Surrogate-model predictions

| crystal | functional | remark | work of separation (WoS) [J m-2] |
|---|---|---|---|
| hexagonal Sr(0001) grown on triclinic HfZrO4(001) [baddeleyite (001)] | surrogate r2SCAN+rVV10 | this method failed a lab check: work of separation | 1.42 |